Rough figures, taken from calculations and perturbed at random

Compound	Symmetry	System	Theory	Remark	Result
zinc-blende GaP	F-43m	Cd on Ga's site next to Si on Ga's site	approximate HSE06	-	E_B (neutral) 2.68 eV
hexagonal La2O3	-	V_La defect next to a single O vacancy	approximate HSE06	-	reaction energy gain for v_La(-3) + v_O(+1) → v_La–v_O(-2) 1.04 eV
monoclinic HfO2	-	Zr substituting for Hf directly beside S at a site normally held by O	approximate HSE06	-	E(+4/+2) − E_VBM 1.31 eV
ZnSe	F-43m	Cl_int^+1, zinc-blende	approximate r2SCAN	-	diffusion barrier (in all three dimensions) 0.44 eV
monoclinic ZrO2	P21/c	Y on the Zr sublattice directly beside C on the O sublattice	approximate HSE06	C_O–Y_Zr(+5) may not be converged	transition level above valence band (+5/+3) 2.45 eV
SiC	F-43m	interstitial Ar atoms in the 0 charge state, 3C	approximate r2SCAN	-	hopping barrier for long-range diffusion (in all three dimensions) 1.7 eV
diamond cubic Si	-	nearest-neighbor pair of interstitial H and P in place of one Si atom	approximate HSE06	-	thermodynamic charge transition level (+2/0) from the valence band 1.19 eV
Pt	Fm-3m	Cr migration by the vacancy mechanism, fcc, on Pt's site, paired with a vacancy of Pt	approximate r2SCAN	In r2SCAN the guest polarises the host, so that the supercell has 14 Bohr magnetons at the lowest form, and 8 at the saddle	activation energy for migration (in all three dimensions) 1.32 eV
theta-Al2O3	-	O monovacancy paired with the Hf-on-Al substitution at nearest-neighbour distance	approximate HSE06	Hf_Al–v_O(+3) has rearranged away from the named sites	transition level below conduction band (+3/+1) 3.89 eV
wurtzite GaN	-	In-on-Ga substitution with substitutional Mn on the Ga site as its nearest neighbour	approximate HSE06	-	binding energy (positive if they attract) (Fermi level at the conduction band's bottom) -0.31 eV
β-Ga2O3	-	V_O-H_i pair	approximate HSE06	the atom fills the vacancy	+3/+1 level below the conduction band minimum 2.49 eV
wurtzite AlN	P63mc	Be_Al-V_N pair	approximate HSE06	-	energy gain upon Be_Al(-1) + v_N(+1) → Be_Al–v_N(0) 1.65 eV
Si3N4	P63/m	migration of interstitial Be, β-phase, charge +2	approximate HSE06	-	migration enthalpy (along [0 0 1]) 0.56 eV
cubic Sc2O3	Ia-3	nearest-neighbor pair of interstitial H and F replacing an O atom	approximate HSE06	-	defect-pair binding energy for F_O(-1) + H_i(-1) → F_O–H_i(-2) -0.19 eV
HfZrO4	Pc	Ti_Hf substitutional defect as a nearest neighbour of N on the O sublattice, an ordered alloy	approximate HSE06	-	transition level for +3/+1 relative to the VBM 2.09 eV
Y2O3	Ia-3	mobile interstitial Ca with charge +2, bixbyite	approximate r2SCAN	-	migration barrier (in all three dimensions) 1.69 eV
AlAs	-	Hf_Al-V_Al pair in charge state -2, zinc-blende	approximate HSE06	-	hopping barrier for long-range diffusion (in all three dimensions) 2.1 eV
sinoite (Si2N2O)	-	O on N's site next to O on N's site	approximate HSE06	the host may rearrange around O_N–O_N(0); the host may rearrange around O_N–O_N(-1)	ε(0/-1) − E_V 4.95 eV
hafnon (HfSiO4)	-	H at an interstitial site immediately neighbouring a vacancy left by a missing O atom	approximate HSE06	-	energy released by the reaction v_O(+2) + H_i(+1) → v_O–H_i(+3) 0.18 eV
zinc-blende GaAs	F-43m	Si on Ga's site next to Si on Ga's site	approximate HSE06	-	neutral complex dissociation energy -0.54 eV
zinc-blende InP	F-43m	nearest-neighbor pair of Si substituting for In and an O atom occupying a P site	approximate HSE06	-	binding energy of the 0 complex 0.89 eV
zinc-blende ZnTe	-	-2 state of Be on Zn moving with a neighbouring V_Zn	approximate HSE06	-	migration enthalpy (in all three dimensions) 1.91 eV